Compound  Space group  Case  Method  Remark  Result
Al3GaNb9O33Rh3  P-6c2  -  ML-r2SCAN meta-GGA  -  bulk modulus 208 GPa
glassy LaSnSi (atomic ratio La:Sn:Si = 49:17:34)  -  -  ML-r²SCAN+rVV10  a learned potential made the glass  Young's modulus 55 GPa
C6H13NO3  P-1  at a temperature of 300 K  ML-r²SCAN+rVV10  -  isotopically pure lattice thermal conductivity 1.84 W/(m K)
Al3BGe3O12Zn3  C2  vacancy on the O sublattice (V_O)  ML-DD-RSH-CAM  further charges may be stable  transition level above valence band (+1/0) 2.45 eV
AlF4SSm  P21/c  -  ML-r2SCAN meta-GGA  -  bulk modulus 106 GPa
Mo  Im-3m  dilute Cr solute  ML-r2SCAN meta-GGA  -  heat of solution from its element 0.20 eV
InNi (021) surface  Cmcm  -  an ML model of the study of adsorption in HSE06 (starting from r²SCAN's structures)  -  adsorption energy of CO by HSE06 -1.77 eV
Al22.5Si9.8Ti2.6La2.6O62.5 glass  -  -  ML-r²SCAN+rVV10  a learned potential made the glass  formation energy -3.19 eV/atom
bilayer PdPS  -  -  ML-r²SCAN+rVV10  this method failed a lab check  work of separation 0.440 J/m²
WBC glass (atomic ratio W:B:C = 48:16:36)  -  -  ML-r2SCAN meta-GGA  a learned potential made the glass; the modulus is about 15% above a fully relaxed glass's  Young's modulus 267 GPa
Li2Se2Zn  R3m  -  ML-r²SCAN+rVV10  -  bulk modulus 45.1 GPa
amorphous La55As21Zr14Sc10 oxide  -  -  ML-r²SCAN+rVV10  a learned potential made the glass  density 5.63 g/cm³
PdTe2 on InP(001)  -  -  ML-r²SCAN with HSE06 band edges  this method failed a lab check  electron barrier 0.48 eV
Cr3V  R3m  -  ML-r2SCAN meta-GGA  -  predicted band gap 0.00 eV
CuZn8Zr3  R3m  -  ML-r2SCAN meta-GGA  -  bulk modulus 115 GPa
BeK4P14  P1  -  ML-r2SCAN meta-GGA  without LO-TO splitting  highest zone-center phonon 561 cm-1
Fe3IrNi4Ru  Cmmm  -  ML-r2SCAN meta-GGA  -  bulk modulus 218 GPa
orthorhombic Pd7Se4(100) deposited on cubic BaZrO3(100)  -  -  ML-r²SCAN+rVV10  this method failed a lab check  work of separation 1.27 J/m²
amorphous Si50Mg39Ti6Al5 oxide  -  -  an ML model of a learned potential  -  density 2.59 g/cm³
trigonal TiSe2(0001) deposited on bixbyite Lu2O3(110)  -  -  ML-r²SCAN+rVV10  this method failed a lab check  work of separation 0.50 J/m²
Ni3Sn4 on 3C-SiC(001)  -  -  ML-r²SCAN with HSE06 band edges  this method failed a lab check  electron barrier 0.69 eV
K4P2Zn  Cc  -  ML-HSE06 hybrid DFT  -  predicted band gap 1.54 eV
Chevrel-phase Mo3Te4(01-12) deposited on cubic PbS(100)  -  -  ML-r²SCAN+rVV10  this method failed a lab check  work of separation 0.39 J/m²
Al–Zn–O–N glass (31.2 at.% Al, 16.8 at.% Zn, 29.2 at.% O and 22.9 at.% N)  -  -  ML-r²SCAN+rVV10  a learned potential made the glass  Young's modulus 153 GPa